Estimates, from a fitted model

Table. ML-estimated atomic volume [Å³].
Li2P2PbO7 [P-1] | 12.42
In5Cd6Br7 | 29.8
In3AlCaO7 | 12.28
SmSeO4F | 14.57
V3Pt0.94Ni0.06 | 13.99
Hg2MgC4Br2O4 | 19.84
Li0.8Na0.2Re3Se4Br2 | 23.7
CrKAsO4Cl | 16.41